Rough figures, taken from calculations and perturbed at random

[approximate r2SCAN] hafnon, HfSiO4, P atom at an interstitial site [+5] (remark: r2SCAN's barrier changed by -0.31 eV from the smaller supercell to the larger, so it may not be converged in the cell's size; In r2SCAN a form with the displaced host atom further from the guest, or the host further rearranged, lies up to 0.6 eV below the lowest compact form): long-range migration barrier (along [0 0 1]) = 1.5 eV
[approximate HSE06] rhombohedral LaAlO3 [R-3c], vacant La site beside a Hf_Al substitution (remark: the host may rearrange around Hf_Al–v_La(0)): 0/-1 level relative to the VBM = 1.35 eV
[approximate HSE06] α-Al2O3, complex of interstitial O and a single Si atom replacing Al at nearest-neighbour separation: transition level below conduction band (+2/+1) = 7.49 eV
[approximate HSE06] 4H-SiC, Si vacancy immediately neighbouring a vacancy left by a missing Si atom (remark: v_Si–v_Si(-2) can rearrange into a lower defect; v_Si–v_Si(-3) can rearrange into a lower defect; the host may rearrange around v_Si–v_Si(-3)): -2/-3 level, VBM-referenced = 3.26 eV
[approximate HSE06] monoclinic HfO2, single Li interstitial adjacent to In at a site normally held by Hf: binding energy of the pair in charge state 0 = 0.46 eV
[approximate HSE06] HfZrO4 [Pc], Al on Zr's site next to F on O's site, an ordered alloy: +1/0 thermodynamic level (from VBM) = 0.47 eV
[approximate HSE06] α-quartz SiO2, interstitial Cu (remark: the host may rearrange around Cu_i(-1)): +1/-1 thermodynamic level (from VBM) = 6.21 eV
[approximate HSE06] silicon, S atom occupying a Si site next to Zn in place of one Si atom (remark: at or just beyond a band edge in HSE06): 0/-1 ionization level above the VBM = 1.05 eV
[approximate r2SCAN] Y3Al5O12 [Ia-3d], interstitial Cr diffusion, garnet, charge +3, unpaired electrons: 3: energy barrier for diffusion (excluding formation) (in all three dimensions) = 1.18 eV
[approximate HSE06] alpha-GaN, As_N-Sc_Ga complex: binding energy of the pair in charge state +2 = -0.33 eV
[approximate HSE06] wurtzite AlN [P63mc], Zn occupying one Al site adjacent to a vacancy on the N sublattice: E(0/-1) − E_VBM = 4.81 eV
[approximate HSE06] zinc-blende GaAs, H at an interstitial site adjacent to a single B atom replacing Ga: binding energy (positive if they attract) (between neutral defects) = 0.68 eV